In0.5Al0.5P/Cd0.125Mg0.875S0.625Se0.375 on GaAs(001) | ML-HSE06 + spin-orbit coupling (remark: this method failed a lab check) | valence band step from the second layer to the first layer: 1.2 eV